Learned estimates of DFT results:

When Ba7Br2Cl12 (space group P-6) is calculated with ML-r2SCAN + SOC, the band gap Eg including spin-orbit coupling (r2SCAN) is 5.39 eV.